Crystal, Theory, Remark, Result
Sb(0001)/MgAl2O4(001), ML-r²SCAN+rVV10 with HSE06 band edges, -, electron barrier height 3.76 eV
Zn0.0625Cd0.9375Se/AlP0.125Sb0.875 on InAs(110), ML-HSE06 with spin–orbit coupling, this method failed a lab check, ΔEv (Zn0.0625Cd0.9375Se relative to AlP0.125Sb0.875) -1.16 eV